Estimates, from a fitted model

Columns: ML-estimated dielectric constant; ML-estimated formation enthalpy [eV/atom]; ML-estimated Debye temperature θ_D [K]; ML-estimated bulk modulus [GPa]
Sm$_{0.05}$Er$_{1.95}$Ti$_2$GeO$_9$ = 23.6, -3.28, 480, 170
Ba$_{0.2}$Ca$_{1.8}$CoGe$_2$O$_7$ = 11.5, -2.40, 370, 90
Ca3Fe12I4O31 = 15.8, -1.66, 420, 110
Sr$_5$Ta$_{1.67}$Nb$_{2.33}$O$_{15}$ = 36.5, -3.27, 410, 130
Sr$_3$Ti$_4$Sb$_6$O$_{26}$ = 23.8, -2.43, 430, 80
V$_3$RhO$_6$F$_6$ = 7.4, -2.34, 330, 34
Cr0.9Pd0.1Cl3 (R-3) = 5.4, -1.32, 240, 20
K$_3$NaGeO$_4$ (I4$_1$/a) = 7.9, -1.96, 320, 42
LaZrPO$_6$ = 14.6, -3.46, 470, 120
Ba$_2$NiGe$_2$O$_7$ = 9.0, -2.40, 360, 90
CaZr(GeO3)3 = 10.7, -2.60, 460, 120
Al$_{0.85}$In$_{0.15}$N = 9.9, -1.39, 770, 190
OH4TiS3 = 8.7, -0.88, 270, 14
LuInO$_3$ = 11.9, -2.91, 400, 170
Sr$_4$HoBi$_3$O$_{10}$ = 20.8, -2.44, 280, 60
SrYGaO4 (I4/mmm) = 16.6, -3.18, 500, 140
Li$_2$Pr$_2$SiO$_6$ = 17.3, -3.28, 480, 120
VBiS$_4$ = 35.1, -0.60, 210, 38
BaTiSi$_3$Se$_9$ = 13.2, -0.95, 200, 29
Ba$_{0.95}$Ca$_{0.05}$ZrO$_3$ = 52, -3.69, 540, 150
Sm$_4$Tl$_2$O$_9$ = 16.8, -2.80, 320, 140
Ba$_3$Nb$_2$GeO$_9$ = 35.4, -3.03, 440, 140
Na$_{0.74}$Ag$_{1.26}$MoO$_4$ = 8.9, -1.56, 240, 62
ErCo2Se5 = 18.0, -0.85, 260, 73
Ba$_9$Ta$_2$CN$_{10}$O = 19.5, -1.24, 240, 63
Fe3Pb4I0.9Cl0.1O8 = 31.1, -1.38, 230, 73
Re$_2$Bi$_2$W$_4$O$_{15}$ = 35.3, -1.83, 310, 110
Gd$_2$MgSnO$_6$ = 16.8, -3.16, 460, 160
YbB$_3$Sn$_2$O$_8$ = 14.3, -2.56, 390, 79
LiTe$_2$O$_5$ = 19.0, -1.38, 300, 50
InTeRhO$_6$ = 11.2, -1.36, 450, 180
Fe$_{0.17}$ZrSe$_{1.9}$S$_{0.1}$ = 28.8, -1.44, 240, 54